Output of a DFT surrogate for real and hypothetical materials.

| crystal | functional | remark | modulus of elasticity [GPa] |
|---|---|---|---|
| amorphous Hf69Si31 oxynitride with 25% N | ML-r2SCAN+rVV10 | a learned potential made the glass | 139 |
| non-crystalline 92ZrO₂-8ZnO (mol%) | ML-r2SCAN+rVV10 | a learned potential made the glass | 138 |
| non-crystalline Si₂₄Sb₁₆Ag₅Te₅₅ | ML-r2SCAN+rVV10 | a learned potential made the glass | 22.6 |
| non-crystalline Ge₃₁Hf₆Te₆₃ | ML-r2SCAN+rVV10 | a learned potential made the glass | 24.5 |
| non-crystalline 75La₂O₃-25Ta₂O₅ (mol%) | ML-r2SCAN+rVV10 | a learned potential made the glass | 84 |
| amorphous Ge56Se16S15Sb13 | ML-r2SCAN+rVV10 | a learned potential made the glass | 44.8 |
| non-crystalline Si₆₅C₂₂N₁₃ (density 2.342 g/cm³) | ML-r2SCAN+rVV10 | a learned potential made the glass | 144 |
| non-crystalline 66.7ZrO₂-17.3La₂O₃-16Ga₂O₃ (mol%) | ML-r2SCAN+rVV10 | a learned potential made the glass | 112 |
| a-W₇₇Al₂₃ | ML-r2SCAN | a learned potential made the glass; the modulus is about 15% above a fully relaxed glass's | 215 |
| non-crystalline 70HfO₂-19TiO₂-11SiO₂ (mol%) | ML-r2SCAN+rVV10 | a learned potential made the glass | 134 |
| amorphous Sn52In32Mg16 oxide | ML-r2SCAN+rVV10 | a learned potential made the glass | 122 |
| amorphous As28In16Se56 | ML-r2SCAN+rVV10 | a learned potential made the glass | 22.4 |